Rough figures, taken from calculations and perturbed at random

Crystal  Symmetry  Case  Method  Remark  Result
ordered Hf0.5Zr0.5O2  Pc  Sc_Hf-v_O pair, an ordered alloy  approximate HSE06  -  (2+/+) double donor level above the valence band 0.47 eV
cubic In2O3  -  Mo_In-v_In pair  approximate HSE06  -  E_bind (energy cost of separating the pair) for E_F = E_v + E_g/2 1.33 eV
GaSb  -  Te_Sb-v_Ga pair  approximate HSE06  -  E_bind (energy cost of separating the pair) for Te_Sb⁺ + v_Ga²⁻ ⇌ (Te_Sb-v_Ga)⁻ 0.69 eV
α-Al2O3  -  Cl_O-Hf_Al pair  approximate HSE06  -  E_bind (energy cost of separating the pair) for Cl_O⁺ + Hf_Al⁺ ⇌ (Cl_O-Hf_Al)²⁺ -0.63 eV
2H-WSe2  -  Ta_W-v_W pair  approximate HSE06  -  E_bind (energy cost of separating the pair) for neutral pair from neutral constituents 0.83 eV
hafnon (HfSiO4)  -  v_O-H_i pair  approximate HSE06  -  E_bind (energy cost of separating the pair) for v_O⁻ + H_i⁻ ⇌ (v_O-H_i)²⁻ 0.75 eV
GaN  -  Mn_Ga-S_N pair  approximate HSE06  -  E_bind (energy cost of separating the pair) for neutral pair from neutral constituents 2.52 eV
2H-MoS2  P63/mmc  C on S's site next to N on S's site  approximate HSE06  C_S–N_S(-3) has its parts in two layers; at or just beyond a band edge in HSE06  (−/3−) transition level above the valence band 1.99 eV
Y2O3  Ia-3  Ta migration by the interstitial mechanism, bixbyite, charge +2, unpaired electrons: 3  approximate HSE06  If the spin changes on the way, to 1 unpaired electrons, the barrier in r2SCAN could be as low as 2.12 eV; If the spin changes on the way, to 1 unpaired electrons, the barrier in HSE06 could be as low as 2.26 eV  migration barrier for 3D diffusion 2.54 eV
3C-SiC  -  H_i-H_i pair  approximate HSE06  -  E_bind (energy cost of separating the pair) for E_F = E_v + E_g/2 0.39 eV
tetragonal rutile SnO2  -  In_Sn-N_O pair  approximate HSE06  In_Sn–N_O(+4) may not be converged; N_O(+5) can rearrange into a lower defect; N_O(+5) may not be converged; the host may rearrange around N_O(+5)  E_bind (energy cost of separating the pair) for p-type limit, E_F = E_v 2.53 eV
InP  F-43m  Ga migration by the interstitial mechanism, zinc-blende, charge +1  approximate r2SCAN  -  migration barrier for 3D diffusion 1.17 eV
cubic Sc2O3  -  Al_Sc-v_Sc pair  approximate HSE06  -  E_bind (energy cost of separating the pair) for Al_Sc⁰ + v_Sc⁰ ⇌ (Al_Sc-v_Sc)⁰ 1.02 eV
AlN  -  S_N-N_i pair  approximate HSE06  S_N–N_i(+4) has rearranged away from the named sites; S_N–N_i(+4) may not be converged; the host may rearrange around S_N–N_i(+2)  (4+/2+) transition level above the valence band 0.7 eV
β-Ga2O3  C2/m  Al on Ga's site next to N on O's site  approximate HSE06  -  E_bind (energy cost of separating the pair) for neutral pair from neutral constituents 0.04 eV
CdTe  -  Cl_Te-H_i pair  approximate HSE06  -  E_bind (energy cost of separating the pair) for neutral pair from neutral constituents 1.47 eV
zircon-type ZrSiO4  I4_1/amd  interstitial N (N_i) diffusion, charge state +3  approximate HSE06  -  migration barrier for 3D diffusion 2.42 eV
Si  -  Sn_Si-Te_Si pair  approximate HSE06  -  E_bind (energy cost of separating the pair) for Sn_Si⁰ + Te_Si²⁺ ⇌ (Sn_Si-Te_Si)²⁺ 0.36 eV
alpha-quartz SiO2  P3_221  Al_Si-C_O pair  approximate HSE06  Al_Si–C_O(-1) is lower with its parts further apart; Al_Si–C_O(-3) has rearranged away from the named sites; Al_Si–C_O(-3) may not be converged  (−/3−) transition level above the valence band 6.11 eV
polar orthorhombic HfO2  Pca2_1  interstitial C (C_i) diffusion, charge state +4  approximate r2SCAN  -  migration energy along [0 0 1] 1.17 eV
GaP  -  Mg_Ga-v_P pair  approximate HSE06  v_P can rearrange into a lower defect  E_bind (energy cost of separating the pair) for neutral pair from neutral constituents 2.38 eV
zinc-blende BN  F-43m  interstitial H (H_i) diffusion, charge state +1  approximate r2SCAN  -  migration barrier for 3D diffusion 0.41 eV
Si2N2O  Cmc21  C on N's site  approximate HSE06  -  (+/0) donor level above the valence band 0.21 eV
wurtzite BeO  P6_3mc  Li_Be-v_Be pair  approximate HSE06  Li_Be–v_Be can rearrange into a lower defect  E_bind (energy cost of separating the pair) for neutral pair from neutral constituents 0.91 eV